# A fitted model's guesses for possibly hypothetical materials

When the cubic Sc₄C₃(110)/fcc Au(110) interface is calculated with ML-r2SCAN+rVV10 (remark: this method failed a lab check), the work of separation is 3.3 J m-2.

When the orthorhombic MgTi₂O₅(001)/α-AlAsO₄(101̄2) interface, fit 4 is calculated with ML-r2SCAN+rVV10 (remark: this method failed a lab check), the work of separation is 1.8 J m-2.

We ran ML-r2SCAN+rVV10 on the fcc Au(111)/B₂₇-TiB(001) interface, fit 3 (remark: this method failed a lab check) and found that its work of separation is 3.4 J m-2.

When the cubic NaBr(110)/vacancy-ordered double perovskite Cs₂ZrCl₆(111) interface is calculated with ML-r2SCAN+rVV10 (remark: this method failed a lab check), the work of separation is 0.2 J m-2.

When the monoclinic Co₂Al₉(101)/C15 YRh₂(111) interface is calculated with ML-r2SCAN+rVV10 (remark: this method failed a lab check), the work of separation is 4.0 J m-2.

When the cubic KBr(110)/cubic MgAl₂O₄(110) interface, fit 2 is calculated with ML-r2SCAN+rVV10 (remark: this method failed a lab check), the work of separation is 0.6 J m-2.

When Fm-3m KCl(100) on P-4m2 HgCdTe2(001) [zincblende (100)] is calculated with ML-r2SCAN+rVV10 (remark: this method failed a lab check), the work of separation is 0.2 J m-2.

We ran ML-r2SCAN+rVV10 on the tetragonal SrWO₄(001)/tetragonal AlInP₂(001) [zincblende (100)] interface (remark: this method failed a lab check) and found that its work of separation is 0.7 J m-2.

When the cubic Fe(100)/tetragonal BaTe₃(100) interface is calculated with ML-r2SCAN+rVV10 (remark: this method failed a lab check), the work of separation is 2.0 J m-2.

We ran ML-r2SCAN+rVV10 on the tetragonal WSi₂(001)/Ruddlesden-Popper Ba₂ZrS₄(001) interface (remark: this method failed a lab check) and found that its work of separation is 1.0 J m-2.

When Im-3m Cr(110) on I-42d ZnSiAs2(110) is calculated with ML-r2SCAN+rVV10 (remark: this method failed a lab check), the work of separation is 2.9 J m-2.

We ran ML-r2SCAN+rVV10 on the zinc-blende BeTe(110)/tetragonal Bi₂OS₂(001) interface (remark: this method failed a lab check) and found that its work of separation is 0.3 J m-2.